Compound  Symmetry  Case  Functional  Electron affinity [eV]
Cs4MnBr6  R-3c  (11-20) surface, from the bulk band edges  ML-r²SCAN+rVV10  1.12